Learned estimates of DFT results for known or invented materials.

We ran ML-r2SCAN meta-GGA on CaBe2N2 [P-3m1] and found that its m<sub>pol</sub> (holes) is 1.03 m_e.

When rhombohedral Rb<sub>5</sub>HoP<sub>2</sub>S<sub>8</sub> [R-3m] is calculated with ML-r2SCAN+rVV10 and r2SCAN, the m<sub>pol</sub> (holes) is 6.0 m_e.

We ran ML-r2SCAN+rVV10 and r2SCAN on orthorhombic HgCa<sub>2</sub>SeS<sub>2</sub> [Cmc2<sub>1</sub>] and found that its m<sub>pol</sub> (holes) is 2.20 m_e.

When orthorhombic Na<sub>2</sub>Nb<sub>5</sub>Cu<sub>10</sub>Ag<sub>3</sub>Te<sub>20</sub> [P2<sub>1</sub>2<sub>1</sub>2<sub>1</sub>] is calculated with ML-r2SCAN meta-GGA, the m<sub>pol</sub> (holes) is 0.89 m_e.